ordered Rb1.5K0.5MoO4 (P-3m1) / ML-r²SCAN / energy separation to the next conduction band 0.01 eV
BiReO6 (I4/mmm) / ML-r²SCAN / energy separation to the next conduction band 0.65 eV
TeSnSe4 (C2/m) / ML-r²SCAN+rVV10 / energy separation to the next conduction band 1.19 eV
GeO (Cm) / ML-r²SCAN+rVV10 / energy separation to the next conduction band 0.72 eV
K5ErMo4O16 (P312) / ML-r²SCAN / energy separation to the next conduction band 0.02 eV
YAgMnS3 (C2/m) / ML-r²SCAN / energy separation to the next conduction band 0.39 eV
NaRb3Ag2As2 (Pm) / ML-r²SCAN+rVV10 / energy separation to the next conduction band 0.36 eV
NaPbIF2 (Cmcm) / ML-r²SCAN / energy separation to the next conduction band 0.41 eV
C5H11Au (Fdd2) / ML-r²SCAN+rVV10 / energy separation to the next conduction band 0.11 eV
RbNa2PO4 (Pna2_1) / ML-r²SCAN / energy separation to the next conduction band 1.34 eV
La4Lu4O11F2 (C2/c) / ML-r²SCAN / energy separation to the next conduction band 0.12 eV
KHF2 (I4/mcm) / ML-r²SCAN / energy separation to the next conduction band 3.16 eV